Predictions of a model fitted to DFT for real and hypothetical materials (not first-principles results).

Calculations on PdGe3Sn (P2_1/m) with ML-DFT-r2SCAN yield an imaginary part of the interband dielectric function at 3 eV of 18.3.
Calculations on Rh4Pt12Cu7In (P-3m1) with ML-DFT-r2SCAN yield an imaginary part of the interband dielectric function at 3 eV of 11.5.